Estimated by a model fitted to DFT

ML-estimated HSE06 hybrid DFT gives a vacancy of Hf next to interstitial Mn in monoclinic HfO2 in P21/c a binding energy (positive if they attract) (Fermi level at the host's own trapped hole's level) of 1.78 eV.